* LaGe [Cmcm]: ML-r2SCAN plasma frequency 3.1 eV